At the ML-r2SCAN+rVV10 level, amorphous Y54Zr28Lu11Pd7 oxide (remark: a learned potential made the glass) shows a density of 5.82 g/cm3.